Calculated results with some random noise added

approximate hybrid DFT (HSE06) run on monoclinic zirconia, pair made of Sr incorporated on the Zr sublattice and Si incorporated on the Zr sublattice (remark: the host may rearrange around Si_Zr–Sr_Zr(0)) finished: (0/2-) charge transition level above the VBM = 1.32 eV
approximate hybrid DFT (HSE06) run on α-quartz silica, pair made of S incorporated on the O sublattice and N incorporated on the O sublattice (remark: the host may rearrange around N_O–S_O(+3); N_O–S_O(+3) may not be converged; the host may rearrange around N_O–S_O(+2)) finished: (3+/2+) charge transition level above the VBM = 0.05 eV
approximate hybrid DFT (HSE06) run on baddeleyite-type hafnium oxide, pair made of Ca incorporated on the Hf sublattice and Ca incorporated on the Hf sublattice (remark: the host may rearrange around Ca_Hf–Ca_Hf(0); the host may rearrange around Ca_Hf–Ca_Hf(-1)) finished: (0/-) charge transition level above the VBM = 1.14 eV
approximate hybrid DFT (HSE06) run on diamond cubic Si in Fd-3m, C on Si's site next to P on Si's site finished: (0/-) charge transition level above the VBM = 1 eV
approximate hybrid DFT (HSE06) run on alpha-gallium nitride, pair made of Li incorporated on the Ga sublattice and Be incorporated on the Ga sublattice finished: (2-/3-) charge transition level above the VBM = 1.82 eV
approximate hybrid DFT (HSE06) run on β-Ga2O3 in C2/m, Ti on Ga's site next to a vacancy of O finished: (3+/+) charge transition level above the VBM = 1.99 eV
approximate hybrid DFT (HSE06) run on 2H-WSe2 in P63/mmc, Re on W's site next to interstitial H finished: (2+/+) charge transition level above the VBM = -0.12 eV
approximate hybrid DFT (HSE06) run on cubic yttrium oxide in Ia-3, pair made of an O monovacancy and Ge incorporated on the Y sublattice finished: (3+/+) charge transition level above the VBM = 2.66 eV
approximate hybrid DFT (HSE06) run on InGaZnO4 in P2/m, N on O's site next to interstitial H, an ordered alloy (remark: N_O–H_i(+5) may not be converged) finished: (5+/0) charge transition level above the VBM = 0.4 eV
approximate hybrid DFT (HSE06) run on fluorite ceria, pair made of an O monovacancy and Sc incorporated on the Ce sublattice (remark: a lower state of Sc_Ce–v_O(0) may be missing) finished: (+/0) charge transition level above the VBM = 2.96 eV
approximate hybrid DFT (HSE06) run on C-type scandium oxide, pair made of an O monovacancy and Mg incorporated on the Sc sublattice finished: (+/0) charge transition level above the VBM = 4.03 eV
approximate hybrid DFT (HSE06) run on wurtzite aluminum nitride in P63mc, pair made of Ge incorporated on the Al sublattice and Ge incorporated on the Al sublattice (remark: the host may rearrange around Ge_Al–Ge_Al(-2)) finished: (0/2-) charge transition level above the VBM = 5.13 eV
approximate hybrid DFT (HSE06) run on zinc blende SiGe in F-43m, Ge monovacancy, atomically ordered alloy (remark: v_Ge(-1) can rearrange into a lower defect; v_Ge(-2) can rearrange into a lower defect) finished: (-/2-) charge transition level above the VBM = 0.52 eV
approximate hybrid DFT (HSE06) run on alpha-alumina, pair made of interstitial H and Zr incorporated on the Al sublattice finished: (-/2-) charge transition level above the VBM = 7.76 eV
approximate hybrid DFT (HSE06) run on zinc-blende InP in F-43m, C on P's site next to a vacancy of In (remark: C_P–v_In(0) can rearrange into a lower defect; C_P–v_In can rearrange into a lower defect) finished: (0/3-) charge transition level above the VBM = 1.41 eV
approximate hybrid DFT (HSE06) run on zinc blende gallium phosphide in F-43m, pair made of interstitial H and a Ga monovacancy finished: (0/-) charge transition level above the VBM = 0.75 eV